Estimates, from a fitted model

# ML-estimated bandgap [electron volts]; ML-estimated formation enthalpy [eV/atom]
Si$_{3}$Ru$_{1.3}$As$_{0.7}$ | 0.9, -0.43
Ba$_{3}$FeS$_{4}$Cl$_{0.9}$Br$_{0.1}$ | 1.7, -2.0
Tl2Hg3S3.88La0.12 | 2.0, -0.33
Dy1.9Eu0.1Te4O11 | 3.4, -2.0
Si$_{0.95}$Ge$_{0.05}$O$_{2}$ | 8.2, -3.1
SiHg$_{2}$Se$_{4}$ | 1.6, -0.38
Bi$_{2.51}$P$_{0.49}$S$_{2}$ | 0.71, -0.25
Li$_{3}$BrN$_{6}$O$_{10}$ | 3.2, -0.68